# Approximate values from a learned model

an ML model of a dielectric-dependent hybrid+SOC predicts that the interface of Sr₀.₅Pb₀.₅ZrO₃ with BaSnO₃, strained to Ba₀.₅Pb₀.₅HfO₃ (001) (remark: this method failed a lab check) has a ΔE_c (BaSnO₃ relative to Sr₀.₅Pb₀.₅ZrO₃) of -2.7 eV.

an ML model of a dielectric-dependent hybrid+SOC predicts that the interface of Ba₀.₅Pb₀.₅Sn₀.₇₅Ti₀.₂₅O₃ with SrSnO₃, strained to La₀.₅Y₀.₅Al₀.₂₅Sc₀.₇₅O₃ (001) (remark: this method failed a lab check) has a ΔE_c (SrSnO₃ relative to Ba₀.₅Pb₀.₅Sn₀.₇₅Ti₀.₂₅O₃) of -0.4 eV.

an ML model of a dielectric-dependent hybrid+SOC gives the interface of K₀.₅Ag₀.₅TaO₃ with Ba₀.₅Pb₀.₅Zr₀.₅Sn₀.₅O₃, strained to LaGaO₃ (001) (remark: this method failed a lab check) a ΔE_c (Ba₀.₅Pb₀.₅Zr₀.₅Sn₀.₅O₃ relative to K₀.₅Ag₀.₅TaO₃) of 1.0 eV.

an ML model of a dielectric-dependent hybrid+SOC gives the interface of AgNbO₃ with LaGa₀.₂₅Sc₀.₇₅O₃, strained to LaScO₃ (001) (remark: this method failed a lab check) a ΔE_c (LaGa₀.₂₅Sc₀.₇₅O₃ relative to AgNbO₃) of 3.3 eV.